Crystal, Space group, Case, Method, Migration barrier [eV]
Re2La3C13, "P6mm, no. 183", "C vacancy (Vac_C) diffusion, path: the easiest", ML-r²SCAN on a learned potential's paths, 1.35
ZrSiRu2B, P4/mmm, "Ru migration by the interstitial mechanism, path: the easiest", ML-r²SCAN on a learned potential's paths, 0.97
Au2PbHgBa13Cs2, "P4/mbm, no. 127", "Cs vacancy (Vac_Cs) diffusion, path: the easiest", ML-r²SCAN on a learned potential's paths, 0.63
AlLi4Sb2P2O13, "C2, no. 5", "Li vacancy (Vac_Li) diffusion, ion charge: 3, path: the easiest", ML-HSE06 on a learned potential's paths, 0.80
La2Si2O7, "C2/m, no. 12", "La vacancy (Vac_La) diffusion, ion charge: 3, path: the easiest", ML-HSE06 on a learned potential's paths, 1.38
AlCoLa, "P21/c, no. 14", "Co vacancy (Vac_Co) diffusion, path: the easiest", ML-r²SCAN on a learned potential's paths, 1.22
CsSiAsTe, P63mc, "Cs migration by the vacancy mechanism, charge: 2, path: the easiest", ML-r²SCAN on a learned potential's paths, 0.35
Na3Y3HfS8, P-1, "Na migration by the vacancy mechanism, charge: 2, path: the easiest", ML-r²SCAN on a learned potential's paths, 0.87
WMgO4, "I41/a, no. 88", "migration of the Mg interstitial, ion charge: 2, path: the easiest", ML-HSE06 on a learned potential's paths, 0.77
Al7S10, R32, "S migration by the vacancy mechanism, charge: -2, path: the easiest", ML-r²SCAN+rVV10 on a learned potential's paths, 1.37
Sn3N, "Pm-3m, no. 221", "Sn vacancy (Vac_Sn) diffusion, ion charge: 1, path: the easiest", ML-r²SCAN on a learned potential's paths, 0.47
C6H11Cl2N3O10, P-1, "C migration by the vacancy mechanism, charge: -1, path: the easiest", ML-HSE06 on a learned potential's paths, 1.08
Sr2Ti7O16, R-3, "O migration by the vacancy mechanism, charge: -2, path: the easiest", ML-r²SCAN on a learned potential's paths, 0.90
Al2SbAs, "P-4m2, no. 115", "migration of the As interstitial, path: the easiest", ML-r²SCAN+rVV10 on a learned potential's paths, 0.84
Ca2PbO4, Pbam, "O migration by the vacancy mechanism, charge: -2, path: the easiest", ML-r²SCAN on a learned potential's paths, 0.74
Cu2TiIn3, "P4mm, no. 99", "In vacancy (Vac_In) diffusion, path: the easiest", ML-r²SCAN on a learned potential's paths, 0.40
Ti3Ge, "P42/n, no. 86", "Ti vacancy (Vac_Ti) diffusion, path: the easiest", ML-r²SCAN on a learned potential's paths, 1.05
Cu4LaP2, "P42/mnm, no. 136", "migration of the Cu interstitial, path: the easiest", ML-r²SCAN on a learned potential's paths, 0.25
HgCu2O4, "Pbcm, no. 57", "O vacancy (Vac_O) diffusion, ion charge: -2, path: the easiest", ML-r²SCAN on a learned potential's paths, 0.94
Y2NiGa8, P4/mmm, "Ni migration by the vacancy mechanism, path: the easiest", ML-r²SCAN on a learned potential's paths, 1.93
WCu2, P63/mmc, "Cu migration by the vacancy mechanism, path: the easiest", ML-r²SCAN on a learned potential's paths, 0.82
Be4FeB, "R3m, no. 160", "Fe vacancy (Vac_Fe) diffusion, path: the easiest", ML-r²SCAN on a learned potential's paths, 3.17
GaScMnS4, "Pnma, no. 62", "Sc vacancy (Vac_Sc) diffusion, ion charge: 2, path: the easiest", ML-HSE06 on a learned potential's paths, 1.18
GaFe3Si2, "P212121, no. 19", "migration of the Fe interstitial, path: the easiest", ML-r²SCAN on a learned potential's paths, 0.58
Al3LuSi2O10, "P-1, no. 2", "Lu vacancy (Vac_Lu) diffusion, ion charge: 2, path: the easiest", ML-r²SCAN on a learned potential's paths, 3.31
Ga2CaO4, "Pnma, no. 62", "O vacancy (Vac_O) diffusion, ion charge: -2, path: the easiest", ML-HSE06 on a learned potential's paths, 0.76
KZn2BO3F2, "R32, no. 155", "O vacancy (Vac_O) diffusion, ion charge: 1, path: the easiest", ML-HSE06 on a learned potential's paths, 0.80
GaTaO4, P2/c, "Ga migration by the vacancy mechanism, charge: 3, path: the easiest", ML-HSE06 on a learned potential's paths, 2.26
ThP2O7, P1, "P migration by the vacancy mechanism, charge: 2, path: the easiest", ML-r²SCAN on a learned potential's paths, 1.95
In2TeS4, "C2/m, no. 12", "migration of the In interstitial, ion charge: 2, path: the easiest", ML-r²SCAN+rVV10 on a learned potential's paths, 0.69
AgZnAlMgSe4, "I-42m, no. 121", "migration of the Ag interstitial, ion charge: 1, path: the easiest", ML-HSE06 on a learned potential's paths, 0.15
BaCa4O5, I4/m, "Ca migration by the vacancy mechanism, charge: 3, path: the easiest", ML-HSE06 on a learned potential's paths, 1.46